Estimated by a model fitted to DFT

- ThRh3(100) (Pm-3m) with a TiSi2(001) (Fddd) overlayer: ML-predicted r²SCAN+rVV10 work of separation W_sep 5.31 J/m^2
- Y2BiO2(001) (I4/mmm) with a LiTl(100) (Pm-3m) overlayer: ML-predicted r²SCAN+rVV10 work of separation W_sep 1.81 J/m^2
- CdTe(100) (F-43m) with a MoP(10-10) (P-6m2) overlayer: ML-predicted r²SCAN+rVV10 (remark: this method failed a lab check: work of separation) work of separation W_sep 0.72 J/m^2
- NiAl(110) bonded to W-ended WC(0001): ML-predicted r²SCAN+rVV10 (remark: this method has passed no lab check, and failed one on pairs that react) work of separation W_sep 4.41 J/m^2
- Li(110) on YF3(001) (β-YF3 structure): ML-predicted r²SCAN+rVV10 (remark: this method failed a lab check: a work of adhesion's change between two substrates) work of separation W_sep 1.18 J/m^2
- Ti5Si4(001) (P4_12_12) with a Li(110) (Im-3m) overlayer: ML-predicted r²SCAN+rVV10 work of separation W_sep 2.03 J/m^2
- BaS(100) (Fm-3m) with a ZnO(10-10) (P6_3mc) overlayer: ML-predicted r²SCAN+rVV10 work of separation W_sep 0.91 J/m^2
- YFeO3(100) (Pnma) with a Ru2Si(010) (Pnma) overlayer: ML-predicted r²SCAN+rVV10 (remark: this method failed a lab check: work of separation) work of separation W_sep 2.12 J/m^2
- PtTe(0001) (R-3m) with an Ag3Sn(021) (Pmmn) overlayer: ML-predicted r²SCAN+rVV10 work of separation W_sep 0.87 J/m^2
- CuS(0001) (P6_3/mmc) with an YGe(010) (Cmcm) overlayer: ML-predicted r²SCAN+rVV10 work of separation W_sep 2.58 J/m^2
- YPd3(110) (Pm-3m) with a ScAl3(110) (Pm-3m) overlayer: ML-predicted r²SCAN+rVV10 work of separation W_sep 4.4 J/m^2
- Sb2Se3(100) (Pnma) with a SnSe(010) (Cmcm) overlayer: ML-predicted r²SCAN+rVV10 work of separation W_sep 0.31 J/m^2
- Ge(100) (Fd-3m) with a Hf(0001) (P6_3/mmc) overlayer: ML-predicted r²SCAN+rVV10 (remark: this method failed a lab check: work of separation) work of separation W_sep 3.02 J/m^2
- BaMg2As2(0001) (P-3m1) with a Si(100) (Fd-3m) overlayer: ML-predicted r²SCAN+rVV10 work of separation W_sep 1.25 J/m^2
- Cu2CdGeTe4(001) (I-42m) with a LaPd3(110) (Pm-3m) overlayer: ML-predicted r²SCAN+rVV10 (remark: this method failed a lab check: work of separation) work of separation W_sep 1.89 J/m^2
- Pm-3m Cu3Au(110) on Fm-3m ZrB12(110): ML-predicted r²SCAN+rVV10 work of separation W_sep 3.57 J/m^2
- Fd-3m LuIr2(110) on Fddd Sc2S3(001): ML-predicted r²SCAN+rVV10 (remark: this method failed a lab check: work of separation) work of separation W_sep 2.03 J/m^2
- NaCl(110) (Fm-3m) with a LaCuO3(01-12) (R-3c) overlayer: ML-predicted r²SCAN+rVV10 (remark: this method failed a lab check: work of separation) work of separation W_sep 0.65 J/m^2
- CoGa3(001) (P4_2/mnm) with a CuAl(001) (C2/m) overlayer: ML-predicted r²SCAN+rVV10 work of separation W_sep 2.62 J/m^2
- I4/mmm Pt2Si(112) on P4/nmm BiOCl(001): ML-predicted r²SCAN+rVV10 (remark: this method failed a lab check: work of separation) work of separation W_sep 0.38 J/m^2
- CaAgAs(0001) (P-62m) with an InN(0001)A (P6_3mc) overlayer: ML-predicted r²SCAN+rVV10 work of separation W_sep 1.75 J/m^2
- P63/mmc Ru(0001) on C2/c Cu6Sn5(100): ML-predicted r²SCAN+rVV10 work of separation W_sep 3.29 J/m^2
- Nb(110) bonded to LaPO4(001): ML-predicted r²SCAN+rVV10 (remark: this method failed a lab check: a work of adhesion's change between two substrates) work of separation W_sep 1.18 J/m^2
- P6/mmm TiB2(0001) on P21/c Co2Al9(101): ML-predicted r²SCAN+rVV10 work of separation W_sep 4.52 J/m^2
- SrS(100) (Fm-3m) with a Sr2ZnN2(001) (I4/mmm) overlayer: ML-predicted r²SCAN+rVV10 work of separation W_sep 0.47 J/m^2
- ScSe(100) (Fm-3m) with a NbN(100) (Fm-3m) overlayer: ML-predicted r²SCAN+rVV10 work of separation W_sep 1.08 J/m^2
- Re(0001) on Si-ended Ti3SiC2(0001) (312 MAX structure): ML-predicted r²SCAN+rVV10 (remark: this method has passed no lab check, and failed one on pairs that react) work of separation W_sep 4.56 J/m^2
- P-3m1 Ba3MgNb2O9(01-11) on Pm-3m TlCl(110): ML-predicted r²SCAN+rVV10 work of separation W_sep 0.68 J/m^2
- Ta2N(11-2-1) (P-31m) with a BaPd(010) (Cmcm) overlayer: ML-predicted r²SCAN+rVV10 work of separation W_sep 1.41 J/m^2
- GaN(0001)A (P6_3mc) with an YB2(10-10) (P6/mmm) overlayer: ML-predicted r²SCAN+rVV10 (remark: this method failed a lab check: work of separation) work of separation W_sep 4.07 J/m^2
- LaSe(100) (Fm-3m) with a MnSb(10-11) (P6_3/mmc) overlayer: ML-predicted r²SCAN+rVV10 work of separation W_sep 1.65 J/m^2
- TaNi3(001) (Pmmn) with a LiTl(111) (Pm-3m) overlayer: ML-predicted r²SCAN+rVV10 work of separation W_sep 2.47 J/m^2